## Ga₈PdSc₂ (P4/mmm, no. 123)
ML-DFT-r2SCAN results
solar-weighted absorptance of an optically thick sample: 33.2 %

## AlAg₁₁Ca (C2/m, no. 12)
ML-DFT-r2SCAN results
solar-weighted absorptance of an optically thick sample: 17.3 %

## Cr3Pt2Ga2 (P63/mmc)
ML-DFT-r2SCAN results
solar-weighted absorptance of an optically thick sample: 45.6 %

## Al₂CaSi₂ (Fddd, no. 70)
ML-DFT-r2SCAN results
solar-weighted absorptance of an optically thick sample: 53.7 %

## Ag₂Cu₅P₆H₅ (P3̄m1, no. 164)
ML-DFT-r2SCAN results
solar-weighted absorptance of an optically thick sample: 60.7 %

## Ti2HfAlP (P4/mmm)
ML-DFT-r2SCAN results
solar-weighted absorptance of an optically thick sample: 45.0 %

## MgScRh (P4/nmm)
ML-DFT-r2SCAN results
solar-weighted absorptance of an optically thick sample: 40.2 %

## Mo₂Mg₂Y (Cmcm, no. 63)
ML-DFT-r2SCAN results
solar-weighted absorptance of an optically thick sample: 38.1 %